Values estimated by a neural network (not simulated directly):

ML-r2SCAN+rVV10 run on SrCaAg₂As₂ [P-3m1, no. 164], calculated at 300 K finished: isochoric heat capacity = 1.7 MJ/(m³ K)
ML-r2SCAN+U run on PbCoHBP2O9 [P-1], at 300 K finished: isochoric heat capacity = 2.3 MJ/(m³ K)
ML-r2SCAN run on Ba₂CaUO₆ [P2₁/c, no. 14], calculated at 300 K finished: isochoric heat capacity = 2.1 MJ/(m³ K)
ML-r2SCAN+rVV10 run on TlAlS₂ [C2/m, no. 12], calculated at 300 K finished: isochoric heat capacity = 1.5 MJ/(m³ K)
ML-r2SCAN+U run on Zn2NiO4 [P4122], at 300 K finished: isochoric heat capacity = 3.1 MJ/(m³ K)
ML-r2SCAN+U run on Ba₂InGaO₅ [P2₁/c, no. 14], calculated at 300 K finished: isochoric heat capacity = 2.2 MJ/(m³ K)
ML-r2SCAN+U run on NiNbAsO₆ [P-31c, no. 163], calculated at 300 K finished: isochoric heat capacity = 2.8 MJ/(m³ K)
ML-r2SCAN+rVV10 run on LiBa2AsS4 [P21/m], at 300 K finished: isochoric heat capacity = 1.5 MJ/(m³ K)
ML-r2SCAN run on SrNaSeF [P4/nmm], at 300 K finished: isochoric heat capacity = 1.8 MJ/(m³ K)
ML-r2SCAN+rVV10 run on K2Y4Cu4Se9 [C2/m], at 300 K finished: isochoric heat capacity = 1.7 MJ/(m³ K)
ML-r2SCAN run on CsLa₂CuTe₄ [Cmcm, no. 63], calculated at 300 K finished: isochoric heat capacity = 1.1 MJ/(m³ K)
ML-r2SCAN run on Ca2Fe2OS2F2 [I4/mmm], at 300 K finished: isochoric heat capacity = 2.5 MJ/(m³ K)
ML-r2SCAN+U run on lanthanum nickel manganese oxide (La₂NiMnO₆) [R-3, no. 148], calculated at 300 K finished: isochoric heat capacity = 2.9 MJ/(m³ K)
ML-r2SCAN run on beryllium diphosphide (BeP₂) [P2₁/c, no. 14], calculated at 300 K finished: isochoric heat capacity = 1.9 MJ/(m³ K)
ML-r2SCAN run on AuAlO₂ [P6₃/mmc, no. 194], calculated at 300 K finished: isochoric heat capacity = 2.8 MJ/(m³ K)
ML-r2SCAN+U run on CaNiV₂O₇ [P-1, no. 2], calculated at 300 K finished: isochoric heat capacity = 2.5 MJ/(m³ K)
ML-r2SCAN run on HoMg₃ZnAgO₆ [P2/m, no. 10], calculated at 300 K finished: isochoric heat capacity = 2.9 MJ/(m³ K)
ML-r2SCAN+rVV10 run on KAlTe₂ [I4/mcm, no. 140], calculated at 300 K finished: isochoric heat capacity = 1.2 MJ/(m³ K)
ML-r2SCAN+U run on Ra₃NiO₄ [P3m1, no. 156], calculated at 300 K finished: isochoric heat capacity = 1.8 MJ/(m³ K)
ML-r2SCAN+rVV10 run on InAl2As3 [Imm2], at 300 K finished: isochoric heat capacity = 1.5 MJ/(m³ K)
ML-r2SCAN run on Ga₄GeO₈ [C2/m, no. 12], calculated at 300 K finished: isochoric heat capacity = 2.8 MJ/(m³ K)
ML-r2SCAN+rVV10 run on ZrGeSSe₃ [Cmc2₁, no. 36], calculated at 300 K finished: isochoric heat capacity = 1.6 MJ/(m³ K)
ML-r2SCAN run on SrMn₃Cu₂O₆ [Pca2₁, no. 29], calculated at 300 K finished: isochoric heat capacity = 2.7 MJ/(m³ K)
ML-r2SCAN run on SrAuO₂(O₂) [P-1, no. 2], calculated at 300 K finished: isochoric heat capacity = 2.2 MJ/(m³ K)
ML-r2SCAN+rVV10 run on aluminium monosulfide (AlS) [C2/m, no. 12], calculated at 300 K finished: isochoric heat capacity = 1.6 MJ/(m³ K)
ML-r2SCAN+rVV10 run on SrCeAgTe₂S [Cmcm, no. 63], calculated at 300 K finished: isochoric heat capacity = 1.4 MJ/(m³ K)
ML-r2SCAN+rVV10 run on CaZrCl₆ [P-31c, no. 163], calculated at 300 K finished: isochoric heat capacity = 1.4 MJ/(m³ K)
ML-r2SCAN run on Hf2Mg2AlN5 [P63/m], at 300 K finished: isochoric heat capacity = 2.5 MJ/(m³ K)
ML-r2SCAN run on Ba₂ZnFe₃SeS₃O₂ [R3, no. 146], calculated at 300 K finished: isochoric heat capacity = 1.8 MJ/(m³ K)
ML-r2SCAN+rVV10 run on LuCdAsSe [Pnma], at 300 K finished: isochoric heat capacity = 1.6 MJ/(m³ K)
ML-r2SCAN+rVV10 run on Tl₂CeBr₄Cl₂ [C2/m, no. 12], calculated at 300 K finished: isochoric heat capacity = 1.3 MJ/(m³ K)
ML-r2SCAN+U+rVV10 run on Rb₃Fe₂Br₉ [P6₃/mmc, no. 194], calculated at 300 K finished: isochoric heat capacity = 1.3 MJ/(m³ K)